Within ML-r2SCAN meta-GGA, zinc tantalate (R3) (remark: without LO-TO splitting) is found to have a highest-frequency Γ mode without LO–TO splitting of 927 cm⁻¹.
Within ML-RPBE, the (001) facet of Ta4Bi5O14 (C2/m) is found to have an energy of hydrogen adsorption with the revised Perdew–Burke–Ernzerhof (RPBE) functional of -0.10 eV.
Within ML-r2SCAN+rVV10 with HSE06 band edges, TbZn(110) deposited on trigonal Si3N4(10-10) (remark: this method failed a lab check; 4f levels left out) is found to have an n-type Schottky barrier height of 3.58 eV.
the a-HfO2/InRu interface was studied in ML-r2SCAN meta-GGA (remark: a learned potential made the glass; this method failed a lab check), where its EWF equals 3.93 eV.
CuPt7 (Fm-3m) was studied in ML-r2SCAN meta-GGA, where its Drude plasma frequency equals 7.05 eV.
Al2TeSCl2 (Cm) was studied in ML-HSE06 hybrid DFT, where its predicted bandgap energy equals 3.35 eV.
Ni(001) on ZrSi(210) (FeB structure) was studied in ML-r2SCAN+rVV10 (remark: this method failed a lab check), where its ideal work of separation equals 4.08 J/m2.
Within ML-HSE06, on the structure from r2SCAN+U, FeMn2Te3O8 (R-3m) is found to have an electronic part of the relative permittivity (εel) of 4.57.
amorphous B–Hf–Al–O (21.3 at.% B, 13.4 at.% Hf, 2.6 at.% Al and 62.7 at.% O) was studied in ML-r2SCAN with HSE06's shift (remark: a learned potential made the glass; this method failed a lab check), where its predicted Eg (Tauc) equals 6.15 eV.
Ti3Al(10-10) deposited on MgO(100) was studied in ML-r2SCAN+rVV10 with HSE06 band edges (remark: this method failed a lab check), where its n-type Schottky barrier height equals 2.12 eV.
MoBaCa2O6 (P2_1/c) was studied in ML-r2SCAN+U, where its electron effective mass m* equals 1.40 m_0.
Mg2PtGeCr2 (Fmmm) was studied in ML-r2SCAN meta-GGA, where its bulk elastic modulus equals 90 GPa.
AlSb(110) contacted by NbH2 was studied in ML-r2SCAN meta-GGA, where its interfacial energy γ equals 0.99 J/m2.
Within ML-r2SCAN meta-GGA, a neutral Mo monovacancy (V_Mo) in InMoZr2 (Fm-3m) (Mo-rich growth conditions) is found to have a defect formation enthalpy ΔHf of 1.42 eV.
Within ML-r2SCAN meta-GGA, MgTaO3 (P-3c1) (remark: without LO-TO splitting) is found to have a highest-frequency Γ mode without LO–TO splitting of 732 cm⁻¹.
Within ML-r2SCAN with hybrid band edges, amorphous Nb0.8Hf0.2O2.4 on Si (remark: a learned potential made the glass; this method failed a lab check) is found to have a conduction band offset (insulator relative to the semiconductor) of 0.28 eV.
Ga6RuNiSc2 (R-3m) was studied in ML-r2SCAN meta-GGA, where its Drude plasma frequency equals 3.22 eV.
Within ML-HSE06 with spin–orbit coupling, the In0.375Ga0.625As0.6875Sb0.3125/InxGa1−xAs (x = 0.9375) interface, coherently strained to (001)-oriented AlP0.6875Sb0.3125 (remark: this method failed a lab check) is found to have a conduction band discontinuity ΔEc (positive if higher in the second layer) of -0.41 eV.
Within ML-HSE06 hybrid DFT, EuNa6Br6Cl2 (Fm-3m) is found to have a predicted bandgap energy of 3.22 eV.
Within ML-r2SCAN+rVV10, CdSO4·11H2O (P-1) is found to have a predicted bandgap energy of 5.05 eV.
P6/mmm HfB2(10-11) on P31c Si3N4(10-10) was studied in ML-r2SCAN+rVV10 (remark: this method failed a lab check), where its ideal work of separation equals 2.84 J/m2.
Within ML-r2SCAN meta-GGA, Sn3Mn2Pu2Sr4O20 (C2) is found to have a shear modulus of elasticity of 50 GPa.
Within ML-r2SCAN meta-GGA, Al4AgLa5 (P4/mmm) is found to have a Drude plasma frequency of 2.81 eV.
Within ML-r2SCAN meta-GGA, Rh2DyGe2 (I4/mmm) is found to have a shear modulus of elasticity of 72 GPa.